Estimates, from a fitted model

F5HfNa is characterized by an ML-estimated linear thermal expansion coefficient of 13.3 10⁻⁶/K.